Within ML-DFT-HSE06, Ti<sub>3</sub>CS<sub>3</sub> (P2<sub>1</sub>/m) is found to have an estimated bandgap energy of 0.0 eV.
Within ML-DFT-HSE06, Pd<sub>4</sub>SiAs (Pnma) is found to have an estimated bandgap energy of 0.0 eV.
Within ML-DFT-HSE06, LiCu<sub>3</sub>BeGe<sub>2</sub>SeS<sub>6</sub> (Cc) is found to have an estimated bandgap energy of 2.0 eV.
Within ML-DFT-HSE06, PrPu3Zn3Cd8CuO24 (Pmn21) (remark: 4f levels left out) is found to have an estimated bandgap energy of 2.2 eV.
LaInSi (P3m1) was studied in ML-DFT-HSE06, where its estimated bandgap energy equals 0.0 eV.
Within ML-G0W0 with spin-orbit coupling, H<sub>13</sub>C<sub>12</sub>SN<sub>5</sub>O<sub>2</sub> (P-1) is found to have an estimated bandgap energy of 4.4 eV.
Within ML-HSE06+D3, RhB<sub>3</sub>O<sub>6</sub> (C2) is found to have an estimated bandgap energy of 3.4 eV.
KNdTe<sub>4</sub> (P4/nbm) was studied in ML-DD-r2SCANH (remark: 4f levels left out), where its estimated bandgap energy equals 1.0 eV.
Within ML-DFT-HSE06, Tl<sub>3</sub>RuBr<sub>7</sub> (Cm) is found to have an estimated bandgap energy of 1.0 eV.
Within ML-DFT-HSE06, Sr<sub>6</sub>TiRu<sub>2</sub>Se<sub>12</sub> (C2/m) is found to have an estimated bandgap energy of 0.2 eV.
cubic CrK2RbH6 (Fm-3m) was studied in ML-DFT-HSE06, where its estimated bandgap energy equals 4.7 eV.
Within ML-DFT-HSE06, Cs6Li4Cr9Pt6S30 (C2/m) is found to have an estimated bandgap energy of 1.6 eV.